Formula; Space group; System; Theory; Remark; Result
amorphous P16Te77Ga7; -; -; ML-r2SCAN with HSE06's shift; "a learned potential made the glass; this method failed a lab check"; estimated Tauc bandgap Eg 0.56 eV
amorphous SiO2/HfO2 with an oxide layer of 75% Al and 25% P; -; -; ML-r2SCAN; "a learned potential made the glass; this method failed a lab check; the HfO2 is largely crystalline"; threshold voltage shift 0.055 V
BaTiAs2; P4/nmm; (110) surface; ML-RPBE; -; RPBE ΔE_ads(*H) 0.17 eV
CaGa4O7(20-1) [C2/c] contacted by TaB2(0001) [P6/mmm]; -; -; ML-r2SCAN+rVV10 with HSE06 band edges; this method failed a lab check; Schottky barrier Φn 0.57 eV
monoclinic SbAs3Se6; P21/m; -; ML-r2SCAN and r2SCAN+rVV10; -; ion-clamped dielectric constant 16.2
a-Ni21Al17B50H12 (2.046 g/cm3); -; -; ML-r2SCAN+rVV10; a learned potential made the glass; ΔEf 0.02 eV/atom
tetragonal Cu2GaBSe4; I-42m; temperature: 300; ML-r2SCAN; -; average LTC at 300 K excluding isotope scattering, from r2SCAN Boltzmann transport calculations 6.8 W/m·K
orthorhombic YTiGe4; Amm2; (001) face; ML-r2SCAN; -; work function Φ 4.49 eV
rhombohedral Y2AgCuO4; R-3m; -; ML-r2SCAN; -; average LTC at 300 K excluding isotope scattering, from r2SCAN Boltzmann transport calculations 12.1 W/m·K
BaAlF5; P212121; -; ML-r2SCAN; -; effective mass of holes 15.5 m_e
cubic BaSe; Fm-3m; (100) face; ML-r2SCAN+rVV10; -; ionization potential (IP) 4.48 eV
Ga0.4375In0.5625As/GaSb0.4375As0.5625 heterojunction on InP(110); -; -; ML-HSE06 + spin-orbit coupling; this method failed a lab check; conduction band offset of GaAs0.5625Sb0.4375 with respect to In0.5625Ga0.4375As 0.38 eV
hexagonal ErZnSn; P63/mmc; (20-21) face; ML-r2SCAN; -; work function Φ 4.08 eV
rhombohedral ScInSe2; R-3m; diffusion of interstitial In, ion charge: 2, path: the easiest; ML-r2SCAN on a learned potential's paths; -; diffusion barrier 0.31 eV
orthorhombic ScSi2; Cmcm; (130) face; ML-r2SCAN; -; E_surf 1.24 J/m²
SrLi2Cu4S5; P1; Cu and Li on each other's sites, charge: 0; ML-r2SCAN; -; ΔE for site exchange of a nearby atom pair 0.12 eV
orthorhombic ZnSiAs2; Pmc21; V_As center; ML-HSE06; further charges may be stable; charge-state transition level (+1/0) referenced to the VBM 0.32 eV
CuGa3O5; C2/m; -; ML-r2SCAN+U; -; estimated band gap Eg 1.06 eV
BL PbBi2Te4; -; -; ML-r2SCAN+rVV10; this method failed a lab check; energy per unit area required to separate the layers 0.307 J/m²
rhombohedral ZrTi3O6; R-3; (10-11) face; ML-r2SCAN; -; ionization potential (IP) 3.50 eV
cubic ZnRh2Si; Fm-3m; -; ML-r2SCAN; -; plasma frequency 5.21 eV
LaTiSbS6; Cmc21; Ir on La's site; ML-HSE06; further charges may be stable; charge-state transition level (+1/0) referenced to the VBM 0.39 eV
tetragonal CoGeN2; I-42d; Rh_Ge center; ML-HSE06; further charges may be stable; charge-state transition level (0/-1) referenced to the VBM 1.48 eV
Sn(101)–1L-arsenene interface; -; -; ML-r2SCAN+rVV10; -; work of adhesion W_adh for rigid separation 0.39 J/m²